# ML estimates for possibly hypothetical materials (not calculations)

Calculations on Ce(111) in contact with Ta-terminated tungsten carbide-structured TaN(10−12) with ML-r2SCAN+rVV10 (remark: this method failed a lab check) yield an ideal work of separation of 3.37 J/m2.
Calculations on Pb(001) on CaWO4(001) (scheelite structure) with ML-r2SCAN+rVV10 (remark: this method failed a lab check) yield an ideal work of separation of 0.28 J/m2.
Calculations on CuPd(110) in contact with CaSnO3(001) with ML-r2SCAN+rVV10 (remark: this method failed a lab check) yield an ideal work of separation of 1.55 J/m2.
Calculations on Bi(0001) in contact with Ti-terminated Ti3SiC2(0001) with ML-r2SCAN+rVV10 (remark: this method failed a lab check) yield an ideal work of separation of 1.89 J/m2.
With ML-r2SCAN+rVV10, we obtain for TiN(001) in contact with zinc blende-structured BN(110) (remark: this method failed a lab check) an ideal work of separation of 0.73 J/m2.
With ML-r2SCAN+rVV10, we obtain for Fe(110) in contact with Sn-terminated SrSnO3(010) (remark: this method failed a lab check) an ideal work of separation of 2.49 J/m2.
Calculations on CoAl(110) on Si3N4(10−10) (α-silicon nitride structure) with ML-r2SCAN+rVV10 (remark: this method failed a lab check) yield an ideal work of separation of 2.42 J/m2.
Calculations on NiAl(110) in contact with C54-structured TiSi2(001) with ML-r2SCAN+rVV10 (remark: this method failed a lab check) yield an ideal work of separation of 3.11 J/m2.
With ML-r2SCAN+rVV10, we obtain for Ni(111) in contact with Ti2N(101) (remark: this method failed a lab check) an ideal work of separation of 3.63 J/m2.
With ML-r2SCAN+rVV10, we obtain for La(111) in contact with IrO2(110) (remark: this method failed a lab check) an ideal work of separation of 4.90 J/m2.
With ML-r2SCAN+rVV10, we obtain for Sr(001) on YF3(010) (β-YF3 structure) (remark: this method failed a lab check) an ideal work of separation of 0.45 J/m2.
With ML-r2SCAN+rVV10, we obtain for Ir(111) in contact with Mo-terminated MoB2(0001) (remark: this method failed a lab check) an ideal work of separation of 5.92 J/m2.
Calculations on Ru(0001) in contact with 4H-structured SiC(11−20) with ML-r2SCAN+rVV10 (remark: this method failed a lab check) yield an ideal work of separation of 3.60 J/m2.
With ML-r2SCAN+rVV10, we obtain for Fe(110) in contact with Ta2C(01−11) (remark: this method failed a lab check) an ideal work of separation of 4.21 J/m2.
Calculations on Pb(111) in contact with ReO3(110) with ML-r2SCAN+rVV10 (remark: this method failed a lab check) yield an ideal work of separation of 0.60 J/m2.
Calculations on CoAl(110) in contact with NiSi(210) with ML-r2SCAN+rVV10 (remark: this method failed a lab check) yield an ideal work of separation of 3.28 J/m2.
Calculations on Os(0001) in contact with Nb2O5(100) with ML-r2SCAN+rVV10 (remark: this method failed a lab check) yield an ideal work of separation of 1.46 J/m2.
With ML-r2SCAN+rVV10, we obtain for CuZn(110) in contact with Y2Si2O7(111) (remark: this method failed a lab check) an ideal work of separation of 0.73 J/m2.
With ML-r2SCAN+rVV10, we obtain for Au(111) in contact with TiAl-terminated Ti3AlN(111) (remark: this method failed a lab check) an ideal work of separation of 4.03 J/m2.
Calculations on Ta(110) in contact with NbC(110) with ML-r2SCAN+rVV10 (remark: this method failed a lab check) yield an ideal work of separation of 5.24 J/m2.
With ML-r2SCAN+rVV10, we obtain for Cu(001) in contact with NaTaO3(120) (remark: this method failed a lab check) an ideal work of separation of 0.77 J/m2.
Calculations on Co(0001) in contact with Si-terminated Mo5Si3(110) with ML-r2SCAN+rVV10 (remark: this method failed a lab check) yield an ideal work of separation of 3.77 J/m2.
Calculations on Li(110) in contact with Ti-terminated Ti2SC(0001) with ML-r2SCAN+rVV10 (remark: this method failed a lab check) yield an ideal work of separation of 2.17 J/m2.
Calculations on Ba(110) in contact with Pd2Si(0001) with ML-r2SCAN+rVV10 (remark: this method failed a lab check) yield an ideal work of separation of 2.10 J/m2.
With ML-r2SCAN+rVV10, we obtain for Ag(111) in contact with β-gallia-structured Ga2O3(010) (remark: this method failed a lab check) an ideal work of separation of 1.25 J/m2.
With ML-r2SCAN+rVV10, we obtain for Fe(110) in contact with CoSi(110) (remark: this method failed a lab check) an ideal work of separation of 3.97 J/m2.
With ML-r2SCAN+rVV10, we obtain for Co(0001) in contact with NaCl(001) (remark: this method failed a lab check) an ideal work of separation of 0.43 J/m2.
Calculations on Pd(001) in contact with ScB2(10−11) with ML-r2SCAN+rVV10 (remark: this method failed a lab check) yield an ideal work of separation of 4.30 J/m2.
With ML-r2SCAN+rVV10, we obtain for Na(110) in contact with O-terminated PdCoO2(0001) (remark: this method failed a lab check) an ideal work of separation of 2.42 J/m2.
Calculations on Cu(001) in contact with PbF2(110) with ML-r2SCAN+rVV10 (remark: this method failed a lab check) yield an ideal work of separation of 0.60 J/m2.
Calculations on Cu(111) in contact with ZrSi(210) with ML-r2SCAN+rVV10 (remark: this method failed a lab check) yield an ideal work of separation of 2.94 J/m2.
Calculations on Sn(100) on Sr-ended SrVO3(001) (cubic perovskite structure) with ML-r2SCAN+rVV10 (remark: this method failed a lab check) yield an ideal work of separation of 0.73 J/m2.